Estimated by a model fitted to DFT

| crystal | case | functional | charge-conserving binding energy for Li_Hf(-3) + N_O(+3) → Li_Hf–N_O(0) [eV] |
|---|---|---|---|
| ferroelectric orthorhombic HfO2 | Li on Hf's site next to N on O's site | ML-predicted HSE06 | 3.28 |